Estimates for ideal, clean interfaces

Compound & Functional & Remark & Result \\
\hline
SnTe(100) with an AuI(001) overlayer & ML-estimated r2SCAN+rVV10 & - & work per unit area to separate the interface into two free surfaces 0.25 J/m^2 \\
NiB(111) with a VN(100) overlayer & ML-estimated r2SCAN+rVV10 & - & work per unit area to separate the interface into two free surfaces 1.72 J/m^2 \\
ZrN(100) with a Ta$_3$Al$_2$C(100) overlayer & ML-estimated r2SCAN+rVV10 & - & work per unit area to separate the interface into two free surfaces 3.5 J/m^2 \\
Nb$_2$GaC(0001) with a Cr$_3$C$_2$(100) overlayer & ML-estimated r2SCAN+rVV10 & - & work per unit area to separate the interface into two free surfaces 5.14 J/m^2 \\
hexagonal BaNiO3(10-10) covered by orthorhombic ZrSi(001) & ML-estimated r2SCAN+rVV10 & this method failed a lab check: work of separation & work per unit area to separate the interface into two free surfaces 3.12 J/m^2 \\
CuBr(110) with a TaS$_2$(0001) overlayer & ML-estimated r2SCAN+rVV10 & this method failed a lab check: work of separation & work per unit area to separate the interface into two free surfaces 0.53 J/m^2 \\
tetragonal ZrO$_2$(001) with a MgS(100) overlayer & ML-estimated r2SCAN+rVV10 & - & work per unit area to separate the interface into two free surfaces 1.64 J/m^2 \\
NbP(103) with a PdCu$_3$(100) overlayer & ML-estimated r2SCAN+rVV10 & - & work per unit area to separate the interface into two free surfaces 3.04 J/m^2 \\
Pnma PtSi(100) on I-42d MgSiAs2(001) & ML-estimated r2SCAN+rVV10 & this method failed a lab check: work of separation & work per unit area to separate the interface into two free surfaces 2.12 J/m^2 \\
ZnCr$_2$O$_4$(100) with a hexagonal NbN(10$\bar{1}$0) overlayer & ML-estimated r2SCAN+rVV10 & this method failed a lab check: work of separation & work per unit area to separate the interface into two free surfaces 1.82 J/m^2 \\
P-6m2 WC(10-10) on I4/mcm Ta2B(101) & ML-estimated r2SCAN+rVV10 & - & work per unit area to separate the interface into two free surfaces 4.92 J/m^2 \\
Pb(111)/Ti-terminated orthorhombic perovskite-structured CaTiO$_3$(010) interface & ML-estimated r2SCAN+rVV10 & this method failed a lab check: a work of adhesion's change between two substrates & reversible work per unit area to separate the interface into two free surfaces 0.5 J/m^2 \\